Estimated by a model fitted to DFT

At the estimated HSE06 hybrid DFT level, a zinc-on-silicon substitution next to an iron-on-silicon substitution in β-Si₃N₄ shows a binding energy ((Fe_Si-Zn_Si)× formed from Fe_Si× + Zn_Si×, isolated defects minus complex) of 0.79 eV.
According to ML-predicted HSE06 hybrid DFT, a titanium-on-gallium substitution next to a molybdenum-on-gallium substitution in β-Ga₂O₃ has a binding energy ((Mo_Ga-Ti_Ga)•••• formed from Mo_Ga••• + Ti_Ga•, isolated defects minus complex) of -1 eV.
At the ML-HSE06 hybrid DFT level, a silicon-on-aluminum substitution next to a phosphorus-on-oxygen substitution in sapphire (Al₂O₃) shows a binding energy ((P_O-Si_Al)•• formed from P_O• + Si_Al•, isolated defects minus complex) of 0.18 eV.
At the estimated HSE06 hybrid DFT level, a barium-on-lanthanum substitution next to a barium-on-lanthanum substitution in rhombohedral LaAlO₃ shows a binding energy ((Ba_La-Ba_La)•• formed from Ba_La• + Ba_La•, isolated defects minus complex) of 0.21 eV.
According to ML-estimated HSE06 hybrid DFT, a sodium interstitial next to an aluminum-on-silicon substitution in zircon-type HfSiO₄ has a binding energy (Fermi energy at the valence band edge, isolated defects minus complex) of 0.12 eV.
At the ML-estimated HSE06 hybrid DFT level, a potassium interstitial next to a strontium-on-hafnium substitution in HfZrO₄ (Pc) (ordered alloy structure) shows a binding energy ((Sr_Hf-Kᵢ)′ formed from Sr_Hf′′ + Kᵢ•, isolated defects minus complex) of 0.53 eV.
At the ML-estimated HSE06 hybrid DFT level, Al on Si's site next to Ca on C's site in 4H-SiC (P63mc) shows a binding energy ((Al_Si-Ca_C)• formed from Al_Si′ + Ca_C••, isolated defects minus complex) of 1.55 eV.
At the ML-estimated HSE06 hybrid DFT level, Be on Y's site next to interstitial O in cubic Y2O3 (Ia-3) shows a binding energy (Fermi energy at mid-gap, isolated defects minus complex) of -0.31 eV.
At the ML-HSE06 hybrid DFT level, a vanadium interstitial next to an yttrium-on-hafnium substitution in baddeleyite-type HfO₂ shows a binding energy ((Y_Hf-vanadiumᵢ)• formed from Y_Hf′ + vanadiumᵢ••, isolated defects minus complex) of 0.7 eV.
According to surrogate HSE06 hybrid DFT, a vanadium interstitial next to a nitrogen-on-oxygen substitution in alpha-SnO (P4/nmm) has a binding energy ((N_O-vanadiumᵢ)•• formed from N_O′ + vanadiumᵢ•••, isolated defects minus complex) of 1.18 eV.
At the ML-estimated HSE06 hybrid DFT level, a fluorine interstitial next to a silicon-on-gallium substitution in ZB GaAs shows a binding energy (Fermi energy at the valence band edge, isolated defects minus complex) of 0.06 eV.
At the surrogate HSE06 hybrid DFT level, an aluminum substitutional next to a silver substitutional in diamond cubic Si (Fd3̄m) shows a binding energy (neutral pair from neutral constituents, isolated defects minus complex) of 1.37 eV.
According to estimated HSE06 hybrid DFT, In on Zr's site next to La on Zr's site in monoclinic ZrO2 (P21/c) has a binding energy ((In_Zr-La_Zr)′′ formed from In_Zr′ + La_Zr′, isolated defects minus complex) of -0.03 eV.
At the ML-estimated HSE06 hybrid DFT level, a nickel interstitial next to antisite tin on the oxygen sublattice in rutile SnO₂ shows a binding energy (Fermi energy at the conduction band edge, isolated defects minus complex) of 1.25 eV.
According to estimated HSE06 hybrid DFT, B on Si's site next to Hf on Si's site in alpha-quartz SiO2 (P3221) has a binding energy (Fermi energy at the conduction band edge, isolated defects minus complex) of 0.3 eV.
According to ML-estimated HSE06 hybrid DFT, a nitrogen interstitial next to an indium substitutional in diamond-cubic Ge (Fd3̄m) has a binding energy (neutral pair from neutral constituents, isolated defects minus complex) of 1.02 eV.